crystal  symmetry  system  functional  remark  result
monolayer MoTe$_2$ on a VTe$_2$ electrode  -  -  ML-r²SCAN+rVV10  -  work of separation without relaxation 0.31 J/m2
BiSn$_4$PTe$_4$  I4/m  -  ML-r2SCAN meta-GGA  -  bulk modulus B 41.7 GPa
Li3La3As4  I-43d  -  ML-GW (G₀W₀@r²SCAN)  -  predicted E$_{gap}$ 1.32 eV
monolayer TiS$_3$ on a NbN (100) electrode  -  -  ML-r²SCAN+rVV10 with HSE06 band edges  this method failed a lab check  barrier height Φ$_{Bn}$ 0.08 eV
NaBiTi2O6  R3  (11-26) surface  ML-r²SCAN+rVV10  -  E$_{surf}$ 1.18 J/m2
glassy As$_{25}$Ge$_{25}$S$_{30}$Se$_3$Si$_{17}$  -  -  ML-r²SCAN+D3  a learned potential made the glass  per-atom formation energy -0.16 eV per atom
CsNa$_2$BSe$_3$  Pmmn  -  ML-r²SCAN+rVV10  -  ΔE$_f$ -1.02 eV per atom
monolayer h-BN on a Mg (0001) electrode  -  -  ML-r²SCAN+rVV10  -  work of separation without relaxation 0.19 J/m2